Estimates for ideal, clean interfaces

Formula & Method & Remark & Ideal work of separation [J/m^2] \\
\hline
hexagonal Cr2AlC(0001)/rhombohedral RbSmSe2(10-14) stack & estimated r2SCAN+rVV10 & this method failed a lab check: work of separation & 1.77 \\
orthorhombic TiSi(001)/cubic LuPd(110) stack & estimated r2SCAN+rVV10 & - & 2.5 \\
tetragonal CuAl2(211)/hexagonal Ti(0001) stack & estimated r2SCAN+rVV10 & - & 3.8 \\
tetragonal NbP(101)/bcc W(100) stack & estimated r2SCAN+rVV10 & - & 4.98 \\
rhombohedral RbSmO2(0001)/orthorhombic K2S3(110) stack & estimated r2SCAN+rVV10 & - & 0.43 \\
hexagonal Ni3N(0001)/tetragonal MoSi2(001) stack & estimated r2SCAN+rVV10 & - & 4.85 \\
cubic GeTe(110)/tetragonal MgF2(110) stack & estimated r2SCAN+rVV10 & - & 0.27 \\
I-42d MgGeAs2(100) on P4/nmm AgLaOS(001) & estimated r2SCAN+rVV10 & - & 1.52 \\
fcc Pd(100)/cubic Nb3Pt(100) stack & estimated r2SCAN+rVV10 & - & 4.66 \\
orthorhombic ZrTe5(010)/cubic Ir(110) stack & estimated r2SCAN+rVV10 & - & 1.98 \\
fcc Pd(100)/rhombohedral SnSb2Te4(0001) stack & estimated r2SCAN+rVV10 & this method failed a lab check: work of separation & 2.14 \\
CsCl-type SmRh(100)/tetragonal Sr2Nb5O9(001) stack & estimated r2SCAN+rVV10 & - & 2.27 \\
cubic TiRu(110)/orthorhombic CaCl2(010) stack & estimated r2SCAN+rVV10 & this method failed a lab check: work of separation & 0.95 \\
cubic Li2AgSb(100)/tetragonal AuI(001) stack & estimated r2SCAN+rVV10 & - & 0.47 \\
cubic Cu3Au(110)/NaTl-type LiGa(111) stack & estimated r2SCAN+rVV10 & - & 2.2 \\
Ag(001) bonded to Na2O(111) & estimated r2SCAN+rVV10 & this method failed a lab check: a work of adhesion's change between two substrates & 0.54 \\
Fm-3m LaP(100) on Fm-3m CoO(100) & estimated r2SCAN+rVV10 & - & 1.02 \\
Os(0001) bonded to Si-ended Ti3SiC2(0001) & estimated r2SCAN+rVV10 & this method has passed no lab check, and failed one on pairs that react & 4.63 \\
bcc Nb(110)/tetragonal Ga2Te5(100) stack & estimated r2SCAN+rVV10 & this method failed a lab check: work of separation & 2.28 \\
bcc V(110)/hexagonal CdS(11-20) stack & estimated r2SCAN+rVV10 & this method failed a lab check: work of separation & 2.56 \\
bcc Cr(100)/hexagonal NiSb(10-11) stack & estimated r2SCAN+rVV10 & - & 3.29 \\
Im-3m Ta(110) on Fm-3m TaC(100) & estimated r2SCAN+rVV10 & - & 4.22 \\
tetragonal Mo5Si3(110)/orthorhombic Co2Si(100) stack & estimated r2SCAN+rVV10 & - & 5.02 \\
tetragonal TiAl(101)/cubic LaSe(100) stack & estimated r2SCAN+rVV10 & - & 1.55 \\
Fm-3m MgS(100) on R-3m Ge4As2Te7(0001) & estimated r2SCAN+rVV10 & - & 0.33 \\
tetragonal WO3(001)/orthorhombic CaTiO3(001) stack & estimated r2SCAN+rVV10 & - & 0.94 \\
tetragonal MoSi2(001)/orthorhombic ScAlN2(010) [wurtzite (10-10)] stack & estimated r2SCAN+rVV10 & this method failed a lab check: work of separation & 2.47 \\
TiSi2(010) [Cmcm]/scheelite-type HfGeO4(001) stack & estimated r2SCAN+rVV10 & this method failed a lab check: work of separation & 2.3 \\
P2/c GdTaO4(001) on R-3c Al6Ge5(10-11) & estimated r2SCAN+rVV10 & - & 1.43 \\
Pm-3m Pd3Sn(100) on I41md NbP(103) & estimated r2SCAN+rVV10 & - & 3.33 \\
orthorhombic TiGe2(001)/L12 ScRh3(111) stack & estimated r2SCAN+rVV10 & - & 4.28 \\
P4/nmm InBi(001) on I4/mmm In(101) & estimated r2SCAN+rVV10 & - & 0.59 \\